Machine-learning estimates, not calculations

compound & functional & remark & work of separation [J/m²] \\
\hline
Im-3m Nb(110) on F-43m Li2AgSb(110) & ML-r2SCAN+rVV10 & this method failed a lab check: work of separation & 2.5 \\
TiRe(100) (Pm$\bar{3}$m)/RbErO$_2$(10$\bar{1}$4) (R$\bar{3}$m) stack & ML-r2SCAN+rVV10 & this method failed a lab check: work of separation & 1.46 \\
Fm-3m Co2FeSi(111) on Fddd Ag2SO4(111) & ML-r2SCAN+rVV10 & this method failed a lab check: work of separation & 1.64 \\
HfS$_2$(0001) (P$\bar{3}$m1)/ZnF$_2$(100) (P4$_2$/mnm) stack & ML-r2SCAN+rVV10 & - & 0.24 \\
Cr(100) (Im$\bar{3}$m)/SrBiO$_3$(010) (P2$_1$/c) stack & ML-r2SCAN+rVV10 & this method failed a lab check: work of separation & 4.06 \\
ZnS(100) (F$\bar{4}$3m)/NaCl(100) (Fm$\bar{3}$m) stack & ML-r2SCAN+rVV10 & - & 0.5 \\
Fm-3m NiSi2(111) on P6/mmm YCo5(10-10) & ML-r2SCAN+rVV10 & - & 3.95 \\
Mg(0001) (P6$_3$/mmc)/B$_{13}$C$_2$(01$\bar{1}$2) (R$\bar{3}$m) stack & ML-r2SCAN+rVV10 & - & 2.74 \\
LaYO$_3$(001) (Pnma)/SrBiO$_3$(010) (P2$_1$/c) stack & ML-r2SCAN+rVV10 & - & 2.11 \\
NaMgAs(101) (P4/nmm)/CaMg$_2$As$_2$(10$\bar{1}$1) (P$\bar{3}$m1) stack & ML-r2SCAN+rVV10 & - & 1.04 \\
NbRh$_3$(110) (Pm$\bar{3}$m)/AuSn$_4$(010) (Ccce) stack & ML-r2SCAN+rVV10 & - & 3.37 \\
YB$_6$(110) (Pm$\bar{3}$m)/ErMg(100) (Pm$\bar{3}$m) stack & ML-r2SCAN+rVV10 & - & 3.54 \\
Cmcm CrB(111) on P4/nmm SrHCl(001) & ML-r2SCAN+rVV10 & this method failed a lab check: work of separation & 0.44 \\
SrAg$_5$(0001) (P6/mmm)/TiTe$_2$(0001) (P$\bar{3}$m1) stack & ML-r2SCAN+rVV10 & - & 1.11 \\
V$_2$GaC(0001) (P6$_3$/mmc)/RbLaO$_2$(10$\bar{1}$4) (R$\bar{3}$m) stack & ML-r2SCAN+rVV10 & this method failed a lab check: work of separation & 0.8 \\
TiO$_2$(100) (P4$_2$/mnm)/YNiBi(100) (F$\bar{4}$3m) stack & ML-r2SCAN+rVV10 & - & 1.55 \\
Mg$_2$Si(110) (Fm$\bar{3}$m)/Cu$_3$TaS$_4$(110) (P$\bar{4}$3m) stack & ML-r2SCAN+rVV10 & - & 1 \\
Fm-3m Ac(111) on Pm-3m TiRu(110) & ML-r2SCAN+rVV10 & - & 2.87 \\
TiW(110) (Fd$\bar{3}$m) [bcc (110)]/Ta(110) (Im$\bar{3}$m) stack & ML-r2SCAN+rVV10 & - & 5.77 \\
AuZn(100) (Pm$\bar{3}$m)/TiO$_2$(101) (I4$_1$/amd) stack & ML-r2SCAN+rVV10 & this method failed a lab check: work of separation & 1 \\
La(0001) (P6$_3$/mmc)/BP(110) (F$\bar{4}$3m) stack & ML-r2SCAN+rVV10 & this method failed a lab check: work of separation & 2.54 \\
ZrSi$_2$(021) (Cmcm)/TiB$_2$(10$\bar{1}$2) (P6/mmm) stack & ML-r2SCAN+rVV10 & - & 2.91 \\
Im-3m Na(100) on Fm-3m Fe3Al(110) & ML-r2SCAN+rVV10 & - & 1.06 \\
NbB(001) (Cmcm)/Rb$_2$P$_3$(001) (Fmmm) stack & ML-r2SCAN+rVV10 & this method failed a lab check: work of separation & 1.17 \\
Ti$_3$InN(111) (Pm$\bar{3}$m)/Cu$_3$Al(100) (Pmmn) stack & ML-r2SCAN+rVV10 & - & 3.25 \\
Rh(111) coating on C49-structured TiSi$_2$(111) & ML-r2SCAN+rVV10 & this method has passed no lab check, and failed one on pairs that react & 4.7 \\
Fm-3m TaN(100) on I4/m Nb4N5(001) & ML-r2SCAN+rVV10 & - & 3.84 \\
InBi(102) (P4/nmm)/MoS$_2$(0001) (P6$_3$/mmc) stack & ML-r2SCAN+rVV10 & this method failed a lab check: work of separation & 0.27 \\
Co(0001) coating on Zr-terminated SrZrO$_3$(101) & ML-r2SCAN+rVV10 & this method failed a lab check: a work of adhesion's change between two substrates & 1.61 \\
Zr(10$\bar{1}$0) (P6$_3$/mmc)/MoTe$_2$(0001) (P6$_3$/mmc) stack & ML-r2SCAN+rVV10 & this method failed a lab check: work of separation & 1.38 \\
Pm-3m KTaO3(110) on P-43m Cu3TaTe4(100) & ML-r2SCAN+rVV10 & - & 0.62 \\
Pm-3n V3Sn(100) on Fm-3m PbSe(100) & ML-r2SCAN+rVV10 & this method failed a lab check: work of separation & 1.71 \\